Rough figures, taken from calculations and perturbed at random

According to approximate hybrid DFT (HSE06), Zr$_{\mathrm{Hf}}$-Nb$_{\mathrm{Hf}}$ in monoclinic HfO$_{2}$ (P2$_{1}$/c) has a complex binding energy (energy released on pairing) for Nb$_{\mathrm{Hf}}^{×}$ + Zr$_{\mathrm{Hf}}^{×}$ ⇌ (Nb$_{\mathrm{Hf}}$–Zr$_{\mathrm{Hf}}$)$^{×}$ of 0.52 eV. At the approximate hybrid DFT (HSE06) level, Ca$_{\mathrm{Ga}}$-C$_{\mathrm{N}}$ in hexagonal GaN (remark: C_N–Ca_Ga(+4) may not be converged; the host may rearrange around C_N(+3)) shows a complex binding energy (energy released on pairing) for C$_{\mathrm{N}}^{•••}$ + Ca$_{\mathrm{Ga}}^{•}$ ⇌ (C$_{\mathrm{N}}$–Ca$_{\mathrm{Ga}}$)$^{••••}$ of 3.84 eV. According to approximate hybrid DFT (HSE06), Mn$_{\mathrm{i}}$-Au$_{\mathrm{Si}}$ in diamond cubic Si has a complex binding energy (energy released on pairing) for neutral defects of 2.09 eV. According to approximate DFT (r2SCAN), interstitial B (B$_{\mathrm{i}}$) diffusion in bixbyite Sc$_{2}$O$_{3}$ (Ia$\bar{3}$) (charge state +3) has a barrier to long-range migration in three dimensions of 2.31 eV.